Calculated results with some random noise added

Formula	Space group	System	Method	Remark	Result
alpha-Al2O3	R-3c	C on O's site next to F on O's site	approximate HSE	-	binding energy (energy cost of separating the pair) for C(O)′′ + F(O)′ → (C(O)-F(O))′′′ 0.4 eV
beta-Ga2O3	C2/m	Mg on Ga's site next to Sn on Ga's site	approximate HSE	-	binding energy (energy cost of separating the pair) for n-type limit, E_F = E_c 0.73 eV
4H-SiC	-	Cl–P defect pair (Cl(C)–P(Si))	approximate HSE	-	binding energy (energy cost of separating the pair) for Cl(C)× + P(Si)• → (Cl(C)-P(Si))• 1.38 eV
wurtzite GaN	P6₃mc	Ge–Sc defect pair (Ge(Ga)–Sc(Ga))	approximate HSE	-	binding energy (energy cost of separating the pair) for Ge(Ga)• + Sc(Ga)× → (Ge(Ga)-Sc(Ga))• 0.24 eV
monoclinic HfO2	P21/c	Si on Hf's site next to Y on Hf's site	approximate HSE	some electrons of Si_Hf–Y_Hf(-2) may be the host's own	binding energy (energy cost of separating the pair) for Si(Hf)′ + Y(Hf)′ → (Si(Hf)-Y(Hf))′′ 0.34 eV
low quartz (SiO₂)	-	Ga–K defect pair (Ga(Si)–Kᵢ)	approximate HSE	-	binding energy (energy cost of separating the pair) for neutral pair from neutral constituents 7.29 eV
HfZrO₄	Pc	C–Ga defect pair (C(O)–Ga(Hf)), an ordered alloy	approximate HSE	-	binding energy (energy cost of separating the pair) for C(O)•• + Ga(Hf)′ → (C(O)-Ga(Hf))• 2.54 eV
h-BN	P63/mmc	Mg on B's site next to interstitial H	approximate HSE	-	binding energy (energy cost of separating the pair) for E_F = E_v + E_g/2 3.38 eV
bixbyite In₂O₃	-	C–F defect pair (C(O)–F(O))	approximate HSE	the host may rearrange around C_O–F_O(+5); C_O–F_O(+5) may not be converged; the host may rearrange around C_O(+4)	binding energy (energy cost of separating the pair) for C(O)•••• + F(O)• → (C(O)-F(O))••••• -1.39 eV
m-ZrO₂	-	C–H defect pair (C(O)–Hᵢ)	approximate HSE	C_O–H_i(+7) may not be converged; C_O(+6) may not be converged	binding energy (energy cost of separating the pair) for Fermi level at the host's own trapped hole's level -0.62 eV
wurtzite AlN	P6₃mc	Ge–vacancy defect pair (Ge(Al)–Vac(Al))	approximate HSE	v_Al can rearrange into a lower defect	binding energy (energy cost of separating the pair) for Ge(Al)• + Vac(Al)′′ → (Ge(Al)-Vac(Al))′ 1.24 eV
cubic Y₂O₃	-	Zr–vacancy defect pair (Zr(Y)–Vac(Y))	approximate HSE	-	binding energy (energy cost of separating the pair) for Zr(Y)• + Vac(Y)′′′ → (Zr(Y)-Vac(Y))′′ 1.41 eV
zinc-blende GaAs	-	Be–Ga defect pair (Be(Ga)–Ga(As))	approximate HSE	-	binding energy (energy cost of separating the pair) for Be(Ga)′ + Ga(As)′ → (Be(Ga)-Ga(As))′′ -0.26 eV
B4 ZnO	-	Al–Al defect pair (Al(Zn)–Al(Zn))	approximate HSE	-	binding energy (energy cost of separating the pair) for neutral pair from neutral constituents -0.33 eV
C	Fd-3m	As on C's site next to Sn on C's site	approximate HSE	As_C–Sn_C(0) may not be converged	binding energy (energy cost of separating the pair) for neutral pair from neutral constituents -2.77 eV